Properties predicted by machine learning for known or invented materials

formula, symmetry, case, theory, remark, result
Pt(111)–PbWO4(001) interface, -, -, ML-r2SCAN+rVV10, this method failed a lab check, work of separation 0.77 J/m2
Ag2CaSiSe3S, Cm, N on Se's site, ML-r2SCAN with HSE06 band edges, further charges may be stable, (0/−) acceptor level above the valence band 0.03 eV
Ti5P2Al, P4/mmm, (110) surface, ML-DFT-r2SCAN, -, work function Φ 3.75 eV
Hf4Ru5In (10-17), "R-3m, no. 166", -, ML-DFT-r2SCAN, -, work function Φ 4.09 eV
Rb2SrF4 (010), "Pnma, no. 62", from the bulk band edges, ML-DFT-HSE06, -, IP 7.96 eV
CuZn(110)–WC-terminated W2C(110) interface, -, -, ML-r2SCAN+rVV10, this method failed a lab check, work of separation 3.26 J/m2
Ag2CaCu2, "Im-3m, no. 229", -, ML-DFT-r2SCAN, -, heat of formation -0.02 eV/atom
NbCr2 on CdTe(001), -, -, ML-r2SCAN with HSE06 band edges, this method failed a lab check, n-type Schottky barrier 0.43 eV
La5Sn2Bi4RhPb2, "C2/m, no. 12", -, ML-r2SCAN+rVV10, -, shear modulus 28.4 GPa
Rb3CeSc2Se6, C2/m, (31-1) surface, ML-r2SCAN+rVV10, -, specific surface energy 0.47 J/m2
CdNd2Se4, "Fd-3m, no. 227", -, ML-DFT-r2SCAN, -, total (electronic + ionic) dielectric constant 14.9
"crystalline YZrN2 electrode on HfO2, interfacial oxygen 4.5 nm⁻²", -, -, ML-DFT-r2SCAN, a learned potential made the glass, rigid work of separation 4.68 J/m2
KNdTe2, "R-3m, no. 166", -, ML-r2SCAN+rVV10, without LO-TO splitting, highest-frequency Γ mode without LO–TO splitting 150 cm-1
TaN(11-20) (P-6m2)/cubic SiGe(110) Schottky contact, -, -, ML-r2SCAN+rVV10 with HSE06 band edges, this method failed a lab check, n-type Schottky barrier 0.79 eV
Zn3GaCo4Sb4, "Pm, no. 6", -, ML-PBEsol with spin–orbit coupling, -, intrinsic resistivity at 300 K 42.7 μΩ·cm
tetragonal Bi2O2Se(101)/rhombohedral AlF3(01-12) interface, -, -, ML-r2SCAN+rVV10 with HSE06 band edges, -, ΔE_v (Bi2O2Se relative to AlF3) 7.04 eV
La6W7O30, "R-3, no. 148", -, ML-r2SCAN+U+rVV10, without LO-TO splitting, highest-frequency Γ mode without LO–TO splitting 919 cm-1
strontium stannate (SrSnO3), "R-3c, no. 167", (01-12) surface, ML-RPBE, -, S adsorption energy (RPBE) -0.02 eV
C4H6Br6O, "Cc, no. 9", -, ML-r2SCAN+rVV10, -, valence-band hole effective mass 7.0 m_e
Bi3SnS6 (110), "Cmc21, no. 36", -, ML-r2SCAN+rVV10, -, work function Φ 4.52 eV
P41212 TeO2(101) on Fm-3m LaP(100), -, -, ML-r2SCAN+rVV10, this method failed a lab check, work of separation 1.05 J/m2
Au(001)–La2SiO5(−101) interface, -, -, ML-r2SCAN+rVV10 with HSE06 band edges, -, n-type Schottky barrier 3.55 eV
Mg5Al8O17, C2/m, -, ML-r2SCANh, -, heat of formation -3.22 eV/atom
Sc2CuPd12Rh (110), "Fm-3m, no. 225", -, ML-DFT-r2SCAN, -, work function Φ 4.50 eV
RaSr7MnTi7O24, "R3m, no. 160", T = 300 K, ML-r2SCAN+U, -, κ_L (isotopically pure) 4.1 W/m·K
zinc metastannate (ZnSnO3), "R-3, no. 148", Li(Zn) center, ML-DD-RSH-CAM, further charges may be stable, (0/−) acceptor level above the valence band 1.74 eV
gold (Au), "Fm-3m, no. 225", isolated Mn solute atom, ML-DFT-r2SCAN, -, heat of solution with respect to the pure elemental solute -0.88 eV
barium zirconate (BaZrO3), "Pnma, no. 62", C(O) center, ML-r2SCAN with HSE06 band edges, further charges may be stable, (+/0) donor level above the valence band 2.92 eV
Ta3Ir5 (221), "Cmmm, no. 65", -, an ML model of the study of adsorption in HSE06+D4 (starting from r2SCAN's structures), -, ΔE_ads of H (HSE06-D4) -1.02 eV
TaSe2/monolayer Bi2Se3, -, -, ML-r2SCAN+rVV10, -, unrelaxed W_sep 0.26 J/m2
trirutile MgSb2O6(001) deposited on tetragonal CdZnTe2(100) [zincblende (110)], -, -, ML-r2SCAN+rVV10, this method failed a lab check, work of separation 1.00 J/m2
Ba3CaMgSi2N6, "Cc, no. 9", T = 300 K, ML-DFT-r2SCAN, -, κ_L (isotopically pure) 3.3 W/m·K